At the ML-DFT (r2SCAN) level, VAgCaO4 [Fdd2, No. 43] shows a static permittivity of 12.0.
According to ML-r2SCAN+U and HSE06, Cu2V3Tl2Sm4O15 [R-3, No. 148] has a static permittivity of 36.1.
At the ML-r2SCAN and r2SCAN+rVV10 level, La3CI5 [P-1, No. 2] shows a static permittivity of 12.8.
At the ML-r2SCAN and r2SCAN+rVV10 level, Tc6SrRa2O24 [C2/m, No. 12] shows a static permittivity of 6.8.